{"compound": "Ba2Zn2P2O", "space_group": "#13", "method": "ML-hybrid DFT (HSE06)", "high-frequency dielectric constant": 7.33}
{"compound": "Li6LaAs3", "space_group": "P63mc", "method": "ML-hybrid DFT (HSE06)", "high-frequency dielectric constant": 8.3}
{"compound": "Ba3Sr9Th2Se4O12", "space_group": "#2", "method": "ML-DFT (r2SCAN)", "high-frequency dielectric constant": 4.10}
{"compound": "Na2PtC2", "space_group": "P-3m1", "method": "ML-hybrid DFT (HSE06)", "high-frequency dielectric constant": 7.84}
{"compound": "CH6ClNO", "space_group": "#57", "method": "ML-DFT (r2SCAN)", "electronic contribution to the dielectric constant from r2SCAN": 2.43}
{"compound": "YGaSe3", "space_group": "#160", "method": "ML-DFT (r2SCAN)", "electronic contribution to the dielectric constant from r2SCAN": 6.94}
{"compound": "ZnAuF5", "space_group": "#2", "method": "ML-hybrid DFT (HSE06)", "high-frequency dielectric constant": 2.61}
{"compound": "CuMnF6", "space_group": "R-3", "method": "ML-r2SCAN+U and HSE06", "high-frequency dielectric constant": 3.03}
{"compound": "Sr2AuO3", "space_group": "#12", "method": "ML-hybrid DFT (HSE06)", "high-frequency dielectric constant": 4.89}
{"compound": "Ni2V2O7", "space_group": "C2/m", "method": "ML-HSE06, on the structure from r2SCAN+U", "high-frequency dielectric constant": 4.92}
{"compound": "BeCdSn2P4", "space_group": "#82", "method": "ML-hybrid DFT (HSE06)", "high-frequency dielectric constant": 9.8}
{"compound": "C23H34O3", "space_group": "P1", "method": "ML-DFT (r2SCAN)", "electronic contribution to the dielectric constant from r2SCAN": 2.50}
{"compound": "Sr7Ti4O15", "space_group": "P21/c", "method": "ML-r2SCAN+U and HSE06", "high-frequency dielectric constant": 4.16}
{"compound": "GdYbCl3", "space_group": "#12", "method": "ML-DFT (r2SCAN)", "electronic contribution to the dielectric constant from r2SCAN": 6.33}
{"compound": "Li3CoO3", "space_group": "#2", "method": "ML-hybrid DFT (HSE06)", "high-frequency dielectric constant": 3.46}
{"compound": "Li2CoMo2O8", "space_group": "#2", "method": "ML-hybrid DFT (HSE06)", "high-frequency dielectric constant": 4.00}